an ML model of the study of adsorption in HSE06+D4 (starting from r2SCAN's structures) predicts that Mn₂Cr(BO₃)₃ (010) (C2/c) has an adsorption energy of OH by HSE06+D4 of 0.58 eV. ML-r2SCAN meta-GGA predicts that the (010) surface of Ba2Zr3 (Cmcm) has an adsorption energy of OH by r2SCAN of -2.10 eV. an ML model of the study of adsorption in HSE06+D4 (starting from r2SCAN's structures) gives SrMnWO₆ (20-21) (P-31c) an adsorption energy of CO by HSE06+D4 of -0.76 eV. ML-r2SCAN meta-GGA predicts that PdClF₃ (001) (P1) has an adsorption energy of H by r2SCAN of -1.34 eV. ML-r2SCAN meta-GGA predicts that TaAl₁₀Zn₁₀Ga (100) (Fd-3m) has an adsorption energy of F by r2SCAN of -1.65 eV. ML-RPBE predicts that Y₂Cu₅Bi (010) (Pmn2₁) has an adsorption energy of H by RPBE of -0.58 eV. an ML model of the study of adsorption in HSE06 (starting from r2SCAN's structures) predicts that the (116) surface of FeAl2O4 (I41/amd) has an adsorption energy of O by HSE06 of 0.53 eV. ML-r2SCAN meta-GGA gives Nb₅AlSb₂ (001) (I4/mcm) an adsorption energy of F by r2SCAN of -2.38 eV. ML-RPBE predicts that La₂GeTe (110) (I-42d) has an adsorption energy of N by RPBE of -0.78 eV. ML-r2SCAN meta-GGA gives ScZrRhZn (001) (P4mm) an adsorption energy of CO by r2SCAN of -3.21 eV. ML-RPBE predicts that the (01-12) surface of ZnHf7V4N4 (R3m) has an adsorption energy of C by RPBE of 0.70 eV. an ML model of the study of adsorption in HSE06+D4 (starting from r2SCAN+rVV10's structures) predicts that TaLa₃ (111) (Pm-3m) has an adsorption energy of H by HSE06+D4 of -1.07 eV. ML-RPBE gives ZnBeSeS (10-14) (R3m) an adsorption energy of OH by RPBE of 1.00 eV. ML-r2SCAN meta-GGA predicts that Sr₂RuInN (001) (P4/mmm) has an adsorption energy of N by r2SCAN of -0.09 eV. an ML model of the study of adsorption in HSE06 (starting from r2SCAN's structures) predicts that Zr₃WN₂ (100) (Pmm2) has an adsorption energy of H by HSE06 of -1.31 eV. ML-RPBE gives ZrGa₂Ge (114) (I4/mmm) an adsorption energy of H by RPBE of 0.08 eV. ML-RPBE predicts that the (010) surface of TlZn17PdSe18 (Pmn21) has an adsorption energy of OH by RPBE of 0.74 eV. ML-RPBE predicts that the (112) surface of PbCrO4 (I41/a) has an adsorption energy of N by RPBE of 2.69 eV. ML-RPBE predicts that the (001) surface of YMnGe2 (Cmcm) has an adsorption energy of H by RPBE of -0.24 eV. an ML model of the study of adsorption in HSE06+D4 (starting from r2SCAN's structures) gives YNi₆Si₄ (10-10) (P-6m2) an adsorption energy of CO by HSE06+D4 of -2.04 eV. ML-RPBE predicts that the (01-1) surface of Mg3Zr4ZnPt16 (P-1) has an adsorption energy of CO by RPBE of -1.39 eV. ML-RPBE predicts that the (10-16) surface of Re3Pt (P63/mmc) has an adsorption energy of H by RPBE of -0.56 eV. an ML model of the study of adsorption in HSE06 (starting from r2SCAN's structures) predicts that SrGeO₃ (010) (P-1) has an adsorption energy of OH by HSE06 of 1.96 eV. ML-RPBE gives the (011) surface of BaAuIn2 (Cmcm) an adsorption energy of H by RPBE of 0.08 eV. an ML model of the study of adsorption in HSE06 (starting from r2SCAN's structures) predicts that the (100) surface of YP (Fm-3m) has an adsorption energy of H by HSE06 of 0.66 eV. ML-RPBE gives AcGaPd (103) (I4₁md) an adsorption energy of C by RPBE of 2.86 eV. ML-r2SCAN meta-GGA predicts that the (110) surface of LiFe3C (Pm-3m) has an adsorption energy of H by r2SCAN of -0.79 eV. ML-RPBE gives Ti₆AgBi (100) (Amm2) an adsorption energy of S by RPBE of -3.49 eV. an ML model of the study of adsorption in HSE06+D4 (starting from r2SCAN+rVV10's structures) gives InFeSb₂O₈ (001) (C2/c) an adsorption energy of CO by HSE06+D4 of -0.75 eV. ML-BEEF-vdW, on RPBE's structures gives the (100) surface of LaZr4N6 (Cmcm) an adsorption energy of N by BEEF-vdW of -0.11 eV. an ML model of the study of adsorption in HSE06+D4 (starting from r2SCAN's structures) gives Ru₂FeAg (110) (Fm-3m) an adsorption energy of H by HSE06+D4 of -0.83 eV. ML-r2SCAN meta-GGA gives Na₅Ge₂ (11-20) (R-3m) an adsorption energy of H by r2SCAN of -0.31 eV.